A fitted model's guesses for materials that may not exist.

ScAuSb2 (P4/nmm) by ML-r2SCAN -> electrical resistivity at 300 K 30.6 μΩ-cm